ML estimates for known or invented materials (not first-principles results)

GaZr on amorphous SiO2 by ML-DFT (r2SCAN) (remark: a learned potential made the glass) → unrelaxed work of separation 1.1 J/m²
LaTcO4Cl (space group P-1) by ML-hybrid DFT (HSE06) → electronic permittivity 3.6
CaAg$_6$Zn$_3$ intermetallic (space group P2$_1$/m) by ML-r²SCAN+rVV10 → estimated band gap 0.0 eV
a-B$_2$O$_3$-Ta$_2$O$_5$ (40 mol% Ta$_2$O$_5$, balance B$_2$O$_3$) by ML-r²SCAN with HSE06's shift (remark: a learned potential made the glass; this method failed a lab check) → estimated Tauc gap 5.0 eV
tantalum(V) fluoride (TaF$_5$) (space group C2/c), (110) facet, from the bulk band edges by ML-r²SCAN+rVV10 → ionization potential 11.0 eV
a-ZrO$_2$ covered by largely disordered ZrOs by ML-DFT (r2SCAN) (remark: a learned potential made the glass) → unrelaxed work of separation 4.4 J/m²
CaMg3(CO3)4 (space group R32) by ML-DFT (r2SCAN) → electronic permittivity 2.7
Zn$_{0.375}$Cd$_{0.625}$S$_{0.6875}$Te$_{0.3125}$/Cd$_{0.6875}$Mg$_{0.3125}$Se$_{0.9375}$Te$_{0.0625}$, strained to CdS$_{0.5625}$Se$_{0.4375}$ (110) by ML-HSE06 + SOC (remark: this method failed a lab check) → hole barrier from the first layer into the second 0.3 eV
amorphous As51Mg29W20 oxide by ML-r²SCAN with HSE06's shift (remark: a learned potential made the glass; this method failed a lab check) → estimated Tauc gap 4.5 eV
Lu$_5$Si$_3$ deposited on diamond(111) by ML-r²SCAN with HSE06 band edges (remark: this method failed a lab check) → electron barrier 4.1 eV
(Ti,P)O$_x$-inserted amorphous SiO$_2$/HfO$_2$ (inserted cations: 75% Ti, 25% P) by ML-DFT (r2SCAN) (remark: a learned potential made the glass; this method failed a lab check; the HfO2 is largely crystalline) → threshold shift -0.21 V
CuCrP2Se6 (space group C2), (001) surface, from the bulk band edges by ML-r²SCAN+rVV10 → ionization potential 5.3 eV
V3Cu2 (space group I4/mmm), (001) surface by ML-DFT (r2SCAN) → work function 4.4 eV
La$_4$Pd intermetallic (space group I4/m) by ML-DFT (r2SCAN) → shear modulus 14 GPa
Hf6TaV2N9 (space group Pnma) by ML-DFT (r2SCAN) → plasma frequency 2.8 eV
a-B$_{46}$Mg$_{16}$W$_{38}$ by ML-DFT (r2SCAN) (remark: a learned potential made the glass) → formation energy 0.1 eV/atom
a-Al$_2$O$_3$ covered by crystalline Cd$_3$Nb by ML-DFT (r2SCAN) (remark: a learned potential made the glass) → unrelaxed work of separation 1.3 J/m²
iridium zinc antimonide (IrZn$_2$Sb) (space group P4$_2$nm) by ML-r²SCAN+rVV10 → energy of formation -0.2 eV per atom
tin phosphide (Sn$_3$P$_4$) (space group Fd-3m) by ML-r²SCAN+rVV10, averaged at 300 K → mean hole mass 0.5 mₑ
Zr$_2$CuAl$_5$ intermetallic (space group Pbam) by ML-DFT (r2SCAN) → plasma frequency 4.9 eV
Cu$_5$Ge$_2$Se$_7$ (space group C2) by ML-DFT (r2SCAN) → bulk modulus 70 GPa
Co2(SbO4)(OH) (space group P-1) by ML-DFT (r2SCAN) → static permittivity 10
NaTl2Al3F12 (space group R-3m), (01-15) surface, from the bulk band edges by ML-hybrid DFT (HSE06) → ionization potential 9.0 eV
NaU(SO$_4$)$_2$·H$_2$O (space group P3$_2$21) by ML-hybrid DFT (HSE06) → estimated band gap 3.7 eV